Estimated by a model fitted to DFT

Compound & Method & Remark & Work of separation [J/m²] \\
\hline
tetragonal Zr₂Si(001)/hexagonal MoS₂(0001) & ML-predicted r2SCAN+rVV10 & this method failed a lab check: work of separation & 2 \\
B2 TbMg(111)/tetragonal MnIr(112) & ML-predicted r2SCAN+rVV10 & - & 3.4 \\
cubic TaN(100)/tetragonal Ba₂ZnN₂(001) & ML-predicted r2SCAN+rVV10 & this method failed a lab check: work of separation & 0.9 \\
tetragonal W₂B(211)/rhombohedral KDyS₂(101̄4) & ML-predicted r2SCAN+rVV10 & this method failed a lab check: work of separation & 1.5 \\
P4132 Ta3Al2C(100) on I4/mmm WSi2(001) & ML-predicted r2SCAN+rVV10 & - & 4.3 \\
monoclinic CoGe(100)/tetragonal AgYTe₂(001) & ML-predicted r2SCAN+rVV10 & this method failed a lab check: work of separation & 1 \\
orthorhombic HfSi₂(021)/monoclinic Ga₂O₃(100) & ML-predicted r2SCAN+rVV10 & this method failed a lab check: work of separation & 0.5 \\
CuPd(110)/YTaO₄(1̄11) (M′-fergusonite structure) interface & ML-predicted r2SCAN+rVV10 & this method failed a lab check: a work of adhesion's change between two substrates & 1 \\